Formula & Symmetry & Theory & Hole mass [mₑ] \\
\hline
Cs4Cr2O5 & C2/c & ML-r2SCAN+U & 17.1 \\